Tb3Sm2Ga5O15 in R-3m
functional: ML-r²SCAN
effective mass of electrons: 0.39 mₑ